Within ML-r2SCAN meta-GGA, the Ta-V-Mo compound Ta3V8Mo in No. 156 is found to have a ΔEf of -0.1 eV/atom.
Al24CrGa8Rh3 in Amm2 was studied in ML-r2SCAN meta-GGA, where its ΔEf equals -0.2 eV/atom.